ML-r²SCAN gives Vac_Au× in LaAu4B4 (P4_2/n, #86) (gold-rich environment) an energy of formation of 1.20 eV.
ML-r²SCAN predicts that a neutral Ga vacancy in AgCd2GaO4 (Pmn21) (Ga-rich) has an energy of formation of 8.07 eV.
ML-r²SCAN gives Vac_Al× in Pt5Al3 (Pbam, #55) (aluminum-rich environment) an energy of formation of 2.08 eV.
ML-r²SCAN gives Vac_S× in Y9Ga5S21 (P6_3, #173) (sulfur-rich environment) an energy of formation of 2.40 eV.
ML-r²SCAN+rVV10 predicts that Vac_Cs× in Cs9SmTe6 (I4/m, #87) (cesium-rich environment) has an energy of formation of 2.50 eV.
ML-r²SCAN predicts that Vac_Cu× in Cu21W11Se4S40 (C2, #5) (copper-rich environment) has an energy of formation of 1.18 eV.
ML-r²SCAN gives Va_Y× in Y7V8O24 (Cm, #8) (yttrium-rich environment) an energy of formation of 6.49 eV.
ML-r²SCAN gives Vac_S× in RbMnZrS3 (Cmcm, #63) (sulfur-rich environment) an energy of formation of 3.68 eV.
ML-r²SCAN predicts that Vac_O× in Mo2SiO7 (P1, #1) (oxygen-rich environment) has an energy of formation of 3.54 eV.
ML-r²SCAN+U predicts that Vac_O× in manganese aluminum oxide (MnAl2O4) (Fd-3m, #227) (oxygen-rich environment) has an energy of formation of 6.73 eV.
ML-r²SCAN predicts that Vac_O× in Zn2O(CN2) (P3m1, #156) (oxygen-rich environment) has an energy of formation of 4.13 eV.
ML-r²SCAN predicts that Vac_Fe× in Fe3RuOs4 (Amm2, #38) (iron-rich environment) has an energy of formation of 2.23 eV.
ML-r²SCAN gives Vac_In× in Cs2Lu6In9Ir3Au (I4/mmm, #139) (indium-rich environment) an energy of formation of 1.55 eV.
ML-r²SCAN+U gives Vac_Ti× in NdTiO3 (Pnma, #62) (titanium-rich environment) an energy of formation of 2.38 eV.
ML-r²SCANh predicts that a neutral O vacancy in Al4Ga9Bi3O24 (P-1) (O-rich) has an energy of formation of 4.42 eV.
ML-r²SCAN+U predicts that Vac_O× in CaLaFeSbO6 (P2_1, #4) (oxygen-rich environment) has an energy of formation of 4.09 eV.